BaAg2SiTe4 (I-42m), silicon vacancy, optimal growth conditions for forming the defect | ML-r2SCAN with HSE06 band edges (remark: further charges may be stable) | formation energy ΔE_f with the Fermi level at the center of the bandgap 1.02 eV
Nb0.74Al0.16C0.1 glass | ML-r2SCAN meta-GGA (remark: a learned potential made the glass) | formation energy -0.08 eV atom⁻¹
film of NiAl(110) on MgTiO3(0001) (ilmenite type) | ML-r2SCAN+rVV10 (remark: this method failed a lab check) | W_sep 0.93 J/m^2
film of Ti2Pd on CdS(0001) | ML-r2SCAN meta-GGA | γ_int -0.70 J/m^2
Nb2CrGa (F-43m) | ML-r2SCAN, quasi-harmonic to first order | r²SCAN orientation-averaged coefficient of linear thermal expansion at 300 K 9.1 ppm/°C
Sr4AlTi2NbO12 (I4/mmm), (112) surface, from the bulk band edges | ML-r2SCAN+U | valence band maximum below the vacuum level 6.20 eV
YAg6Si2 (P4/mmm) | ML-r2SCAN meta-GGA | bulk modulus 102 GPa
In0.89Zn0.06Sn0.03Nb0.02O1.5 glass | ML-r2SCAN meta-GGA (remark: a learned potential made the glass) | static relative permittivity ε_r 16.4
SrLaAgPoS2 (Cmcm) | ML-r2SCAN and r2SCAN+rVV10 | total (electronic + ionic) dielectric constant 14.4
Li3NbTe4 (P1) | ML-r2SCAN meta-GGA | estimated energy gap 0.91 eV
Sc3HfN3 (I-43m), (110) surface | ML-DFT (PBEsol) | workfunction 3.02 eV
NbSb2As3S (P1), (011) surface | ML-optB86b-vdW | surface energy per unit area 0.43 J/m^2
GeCu2OS2 (Pmmn) | ML-r2SCAN and HSE06 | total (electronic + ionic) dielectric constant 9.4
LaScO3/LaAl0.25Sc0.75O3 on SrSnO3(001) | an ML model of a dielectric-dependent hybrid+SOC (remark: this method failed a lab check) | hole barrier from LaScO3 into LaAl0.25Sc0.75O3 -0.04 eV
KTlSiSeS2 (110) (C2/m) | ML-r2SCAN+rVV10 | valence band maximum below the vacuum level 4.77 eV
film of Pt3Pb on CdZnTe2(110) | ML-r2SCAN meta-GGA | γ_int 0.22 J/m^2